Surrogate-model predictions

compound & functional & remark & result \\
\hline
HfN(100)/ZnF$_2$(110) interface & surrogate r2SCAN+rVV10 & this method failed a lab check: work of separation & work per unit area to separate the interface into two free surfaces 1.7 J/m2 \\
hexagonal BN(0001)/CaCl$_2$(010) interface & surrogate r2SCAN+rVV10 & - & work per unit area to separate the interface into two free surfaces 0.2 J/m2 \\
C2/m TaAs2(20-1) on Pm-3m HfRu(100) & surrogate r2SCAN+rVV10 & - & work per unit area to separate the interface into two free surfaces 3.6 J/m2 \\
Na(100)/Ti$_2$GaN(0001) interface & surrogate r2SCAN+rVV10 & - & work per unit area to separate the interface into two free surfaces 1.4 J/m2 \\
GaSb(100)/TiNiSn(110) interface & surrogate r2SCAN+rVV10 & - & work per unit area to separate the interface into two free surfaces 2.1 J/m2 \\
Pd(001) on Nb2C(0001) (anti-CdI2 structure) & surrogate r2SCAN+rVV10 & this method has passed no lab check, and failed one on pairs that react & reversible work per unit area to separate the interface into two free surfaces 5.6 J/m2 \\
Pm-3m TiTc(110) on P-31m CaSb2O6(10-11) & surrogate r2SCAN+rVV10 & this method failed a lab check: work of separation & work per unit area to separate the interface into two free surfaces 3.1 J/m2 \\
ErMg(100)/Nb$_3$Ge(111) interface & surrogate r2SCAN+rVV10 & - & work per unit area to separate the interface into two free surfaces 3 J/m2 \\
TaSe$_3$(10$\bar{2}$)/Mo$_3$Te$_4$(01$\bar{1}$2) interface & surrogate r2SCAN+rVV10 & - & work per unit area to separate the interface into two free surfaces 0.3 J/m2 \\
TbMg(100)/Pr(0001) interface & surrogate r2SCAN+rVV10 & - & work per unit area to separate the interface into two free surfaces 1.9 J/m2 \\
Cs(110)/Pt(110) interface & surrogate r2SCAN+rVV10 & - & work per unit area to separate the interface into two free surfaces 1.5 J/m2 \\
YB-terminated YB$_2$(11$\bar{2}$1) (aluminium diboride type)–Li(110) interface & surrogate r2SCAN+rVV10 & this method has passed no lab check, and failed one on pairs that react & reversible work per unit area to separate the interface into two free surfaces 1.8 J/m2 \\
Pd$_3$S(001)/ThTe(110) interface & surrogate r2SCAN+rVV10 & - & work per unit area to separate the interface into two free surfaces 3.3 J/m2 \\
HfO$_2$(101) (tetragonal zirconia structure)–Ca(111) interface & surrogate r2SCAN+rVV10 & this method failed a lab check: a work of adhesion's change between two substrates & reversible work per unit area to separate the interface into two free surfaces 1.1 J/m2 \\
LuIr$_2$(111)/FeSn(10$\bar{1}$0) interface & surrogate r2SCAN+rVV10 & - & work per unit area to separate the interface into two free surfaces 3.3 J/m2 \\
monoclinic MoO$_2$(010)/NdHg(110) interface & surrogate r2SCAN+rVV10 & - & work per unit area to separate the interface into two free surfaces 2.3 J/m2 \\